# A fitted model's guesses for known or invented materials

1. NaPtIrO6 (P-31c): ML-r2SCAN meta-GGA vibrational free energy (100 K) 66.9 meV/atom